Approximate values from a learned model for materials that may not exist.

When the Ta2B/Ga2AsP (001) interface is calculated with ML-r2SCAN, the interfacial energy per unit area (γ_int) is 1.17 J m⁻². We ran ML-r2SCAN on the LaPb3/Si (110) interface and found that its interfacial energy per unit area (γ_int) is 0.63 J m⁻². When the Ag3In/InGaAs2 (001) interface is calculated with ML-r2SCAN, the interfacial energy per unit area (γ_int) is 0.64 J m⁻². We ran ML-r2SCAN on the MgLa/c-BN (110) interface and found that its interfacial energy per unit area (γ_int) is 2.45 J m⁻². When the HfIr3/CdSe (0001) interface is calculated with ML-r2SCAN, the interfacial energy per unit area (γ_int) is 0.79 J m⁻². When the ZrRuSi/GaAs (001) interface is calculated with ML-r2SCAN, the interfacial energy per unit area (γ_int) is 0.69 J m⁻². When YPd3 on SiGe(110) is calculated with ML-r2SCAN, the interfacial energy per unit area (γ_int) is 0.03 J m⁻². When CoSi on AlGaN2(000-1) is calculated with ML-r2SCAN, the interfacial energy per unit area (γ_int) is 1.85 J m⁻². We ran ML-r2SCAN on RhSb on InAlAs2(001) and found that its interfacial energy per unit area (γ_int) is 0.82 J m⁻². When the Hf/AlSb (110) interface is calculated with ML-r2SCAN, the interfacial energy per unit area (γ_int) is 0.35 J m⁻². We ran ML-r2SCAN on the MoRh3/InAs (001) interface and found that its interfacial energy per unit area (γ_int) is 0.73 J m⁻². We ran ML-r2SCAN on the Mg2Y/AlGaN2 (0001) interface and found that its interfacial energy per unit area (γ_int) is -0.37 J m⁻². When the TiSb/AlGaN2 (10-10) interface is calculated with ML-r2SCAN, the interfacial energy per unit area (γ_int) is 0.32 J m⁻². When Nb6C5 on β-Ga2O3(001) is calculated with ML-r2SCAN, the interfacial energy per unit area (γ_int) is 1.01 J m⁻². We ran ML-r2SCAN on the OsB2/InP (001) interface and found that its interfacial energy per unit area (γ_int) is 1.51 J m⁻². We ran ML-r2SCAN on the TaSi2/CdS (10-10) interface and found that its interfacial energy per unit area (γ_int) is 1.54 J m⁻². When ZrSi2 on GaSb(001) is calculated with ML-r2SCAN, the interfacial energy per unit area (γ_int) is 0.42 J m⁻². We ran ML-r2SCAN on the Y2C/Ge (111) interface and found that its interfacial energy per unit area (γ_int) is -1.01 J m⁻². We ran ML-r2SCAN on the Ta3B4/H-terminated diamond (110) interface and found that its interfacial energy per unit area (γ_int) is 1.95 J m⁻². When Hf2Ni on GaP(110) is calculated with ML-r2SCAN, the interfacial energy per unit area (γ_int) is -0.26 J m⁻². When the Ca5Si3/InGaAs2 (001) interface is calculated with ML-r2SCAN, the interfacial energy per unit area (γ_int) is -0.96 J m⁻². When ScCu on AlP(110) is calculated with ML-r2SCAN, the interfacial energy per unit area (γ_int) is -0.57 J m⁻². We ran ML-r2SCAN on the TiRh3/ZnS (110) interface and found that its interfacial energy per unit area (γ_int) is 0.63 J m⁻². We ran ML-r2SCAN on the Ni2Ge/CdSe (0001) interface and found that its interfacial energy per unit area (γ_int) is 1.06 J m⁻².